Machine-learning estimates, not calculations

Task: estimate the ML-estimated HSE06 result for Ta on Hf's site next to Ti on Hf's site in polar orthorhombic HfO2 (remark: shallow levels aren't counted).
Answer: -3/-4 thermodynamic level (from VBM) 5.51 eV